Surrogate-model predictions

We ran ML-HSE06 on substitutional gallium on the zirconium sublattice paired with a W_Zr substitution in monoclinic ZrO2 (remark: shallow levels aren't counted) and found that its (+1/0) level measured from the valence band maximum is 3.24 eV.

We ran estimated HSE06 on Cd on Hf's site next to Y on Hf's site in monoclinic HfO2 (remark: shallow levels aren't counted) and found that its (+1/0) level measured from the valence band maximum is 0.29 eV.

When the first-neighbour pair formed by one Mg atom in place of a host Al atom and one As atom in place of a host N atom in wurtzite AlN is calculated with estimated HSE06 (remark: shallow levels aren't counted), the thermodynamic charge transition level (+3/+2) from the valence band is 0.66 eV.

We ran ML-HSE06 on a single Be interstitial in the first coordination shell of one Ca atom in place of a host Y atom in bixbyite Y2O3 (remark: shallow levels aren't counted) and found that its ε(+1/-1) − E_V is 4.73 eV.